# Output of a DFT surrogate for possibly hypothetical materials

Ac4PbCCl2 (P-3m1)
functional: ML-r²SCAN
ΔEf: -1.16 eV per atom

AgAl3As2Te2 (P-4m2, no. 115), europium at the silver position (Eu(Ag)), in the growth that favours it most
functional: ML-r2SCAN+rVV10 with HSE06 band edges
remark: further charges may be stable
formation energy (EF = Eg/2): 1.87 eV

amorphous Si24.6B6.7Al3.9O64.9
functional: ML-r²SCAN
remark: a learned potential made the glass
ε(0): 3.92

amorphous Si75Mo17B8 oxynitride with 41% N
functional: ML-r²SCAN
remark: a learned potential made the glass
ε(0): 7.38

bcc Ra (111)/trigonal La2O2S (0001)
functional: ML-r2SCAN+rVV10 with HSE06 band edges
remark: this method failed a lab check
electron injection barrier: 0.40 eV

NbCr2 deposited on BP (110)
functional: ML-r2SCAN with HSE06 band edges
remark: this method failed a lab check
electron injection barrier: 1.13 eV

amorphous Nb58Zr42 oxide
functional: ML-r2SCAN+rVV10
remark: a learned potential made the glass
ΔEf: -3.16 eV per atom

Ni5PdSbTe2 (I4mm, no. 107)
functional: ML-r²SCAN
compression modulus: 108 GPa

In0.125Ga0.875As0.75P0.25/In0.5625Al0.4375P on GaSb(001)
functional: ML-HSE06+SOC
remark: this method failed a lab check
barrier height for holes going from In0.125Ga0.875As0.75P0.25 to In0.5625Al0.4375P: 0.57 eV

Ba3W2O9 (R-3c), K on Ba's site
functional: ML-r2SCAN with HSE06 band edges
remark: further charges may be stable
ε(0/-) − Ev: 1.07 eV

Ca3Y9W6N22 (I4/mmm, no. 139)
functional: ML-r²SCAN
electrical resistivity at 300 K: 66 μΩ·cm

KSbO3 (P6322), (0001) surface
functional: ML-r²SCAN
valence band maximum below the vacuum level: 4.13 eV

K2ReBr4Cl2 (C2/m)
functional: ML-r2SCAN+rVV10
electron effective mass: 3.6 m0

SrMgSi2O6 (C2/c), O vacancy, in the growth that favours it most
functional: ML-r2SCAN with HSE06 band edges
remark: further charges may be stable
formation energy (EF = Eg/2): 1.03 eV

Li8HfNi (Pmm2, no. 25)
functional: ML-r²SCAN
G-modulus: 9.8 GPa

MgFeInO4 (P2_1/m, no. 11)
functional: ML-r2SCAN and HSE06
static εr: 12.4

YAlO3 (100) (orthorhombic perovskite type)/Ta (110) interface
functional: ML-r2SCAN+rVV10 with HSE06 band edges
electron injection barrier: 2.71 eV

amorphous Y23.9Hf8.2Zr5.2O62.7
functional: ML-r2SCAN+rVV10
remark: a learned potential made the glass
ΔEf: -3.77 eV per atom

ZrRu deposited on CdS (0001)
functional: ML-r²SCAN
specific interface energy γi: -0.07 J/m2

Cu (111)–monolayer InSe interface
functional: ML-r2SCAN+rVV10 with HSE06 band edges
remark: this method failed a lab check
electron injection barrier: 0.23 eV

NaCaSb (F-43m, no. 216), tin at the antimony position (Sn(Sb)), in the growth that favours it most
functional: ML-r2SCAN with HSE06 band edges
remark: further charges may be stable
formation energy (EF = Eg/2): 0.66 eV

monolayer WSSe (Se side down) on Ir(100)
functional: ML-r2SCAN+rVV10
unrelaxed work of separation W_sep: 1.41 J/m2

CaLaCoO4 (P-1)
functional: ML-r2SCAN+U
hole eff. mass: 2.33 m0

MgCdC2O6 (R3, no. 146)
functional: ML-r²SCAN
isotopically pure average lattice thermal conductivity at 300 K (r2SCAN, BTE): 5.1 W/(m·K)